{"formula": "SiO2–NbPt interface", "xc": "ML-r²SCAN", "remark": "a learned potential made the glass", "unrelaxed Wad [J/m²]": 1.30}
{"formula": "non-crystalline 43.4SiO2–32.8TiO2–18CaO–5.8B2O3 (mol%)", "xc": "ML-r2SCAN+rVV10", "remark": "a learned potential made the glass", "energy of formation ΔEf [eV atom⁻¹]": -3.10}